Compound, Theory, Remark, Unrelaxed work of separation [J/m²]
Ta3W on amorphous Al2O3 with 4.5 O/nm² between them, ML-DFT-r2SCAN, a learned potential made the glass, 2.44
a-HfO2 with an Al3Sb metal gate, ML-DFT-r2SCAN, a learned potential made the glass, 1.81
crystalline NbW on amorphous ZrO2, ML-DFT-r2SCAN, a learned potential made the glass, 3.30
"a-ZrO2 with a crystalline Mg3YTe4 metal gate, with 2 interfacial O atoms per nm²", ML-DFT-r2SCAN, a learned potential made the glass, 3.17
a-HfSiO4 with a Pb3Al metal gate, ML-DFT-r2SCAN, a learned potential made the glass, 0.29
TiW on amorphous ZrO2, ML-DFT-r2SCAN, a learned potential made the glass, 4.09
"a-Al2O3 with a Ni3Hf metal gate, with 2 interfacial O atoms per nm²", ML-DFT-r2SCAN, a learned potential made the glass, 2.74
a-SiO2 with a Ca3Ag metal gate, ML-DFT-r2SCAN, a learned potential made the glass, 2.87